Surrogate-model predictions

| crystal | method | remark | work of separation [J/m²] |
|---|---|---|---|
| hexagonal carbon(0001) on top of tetragonal hafnium oxide (101) | surrogate r2SCAN+rVV10 | this method failed a lab check: work of separation | 0.4 |
| tetragonal titanium trialuminide (101) on top of fcc platinum(111) | surrogate r2SCAN+rVV10 | - | 5.1 |
| hexagonal tantalum disulfide (0001) on top of cubic LuMg(110) | surrogate r2SCAN+rVV10 | - | 2.8 |
| Fm-3m Ir2P(110) on Cmcm BaPd(010) | surrogate r2SCAN+rVV10 | - | 1.7 |
| orthorhombic SrCaSn(100) on top of trigonal CaZn2P2(0001) | surrogate r2SCAN+rVV10 | - | 1.1 |
| cubic lanthanum monotelluride (100) on top of orthorhombic copper cadmium germanium sulfide (010) | surrogate r2SCAN+rVV10 | this method failed a lab check: work of separation | 1 |
| fcc palladium(110) on top of thortveitite-type indium disilicate (010) | surrogate r2SCAN+rVV10 | this method failed a lab check: work of separation | 1.7 |
| Fm-3m Rb2Te(111) on P63/mmc LiO(0001) | surrogate r2SCAN+rVV10 | - | 1 |
| R-3m CuAlO2(01-12) on Cmcm Sr2Ta2O7(010) | surrogate r2SCAN+rVV10 | - | 0.9 |
| Fm-3m Al(111) on P63/mmc V2AlC(0001) | surrogate r2SCAN+rVV10 | - | 4.8 |
| bcc niobium(100) on top of fcc gold(111) | surrogate r2SCAN+rVV10 | - | 3.8 |
| tetragonal magnesium hydride (101) on top of tetragonal KAgO(110) | surrogate r2SCAN+rVV10 | - | 0.8 |
| fcc platinum(100) on top of rhombohedral CaGa2As2(10-14) | surrogate r2SCAN+rVV10 | this method failed a lab check: work of separation | 2.6 |
| tetragonal lanthanum copper oxysulfide (001) on top of orthorhombic barium hydride (100) | surrogate r2SCAN+rVV10 | - | 1.6 |
| hexagonal vanadium diboride (10-12) on top of fcc cobalt(111) | surrogate r2SCAN+rVV10 | - | 4.2 |
| Pm-3m TiRu(110) on Pm-3m MgPd(111) | surrogate r2SCAN+rVV10 | - | 3.4 |
| rhombohedral cadmium cyanamide (01-12) on top of orthorhombic scandium(III) sulfide (001) | surrogate r2SCAN+rVV10 | - | 1.3 |
| NiAs-type rhodium monotelluride (10-10) on top of hexagonal vanadium diboride (10-11) | surrogate r2SCAN+rVV10 | - | 1.6 |
| calcium(111)/tantalum disilicide (10−11) (C40 type) | surrogate r2SCAN+rVV10 | this method has passed no lab check, and failed one on pairs that react | 2.1 |
| Fm-3m Co2MnSn(100) on P63/mmc Cr2AlC(10-10) | surrogate r2SCAN+rVV10 | - | 3.4 |
| rutile ruthenium dioxide (110) on top of hexagonal BaAgP(10-10) | surrogate r2SCAN+rVV10 | this method failed a lab check: work of separation | 1.2 |
| orthorhombic CaAg(010) on top of monoclinic Ba2Bi2O5(100) | surrogate r2SCAN+rVV10 | this method failed a lab check: work of separation | 1.1 |
| tetragonal barium calcium tungstate (101) on top of rhombohedral indium monoselenide (0001) | surrogate r2SCAN+rVV10 | - | 0.4 |
| cubic YPt3(111) on top of rhombohedral antimony telluride (0001) | surrogate r2SCAN+rVV10 | this method failed a lab check: work of separation | 1.3 |